Values estimated by a neural network for possibly hypothetical materials

When Tl₃GdSc₂Te₆ (space group C2/m) is calculated with ML-r²SCAN+rVV10 shifted to the HSE06 gap, the theoretical maximum power conversion efficiency of a 0.5 μm thick solar cell from direct absorption is 9.8 %.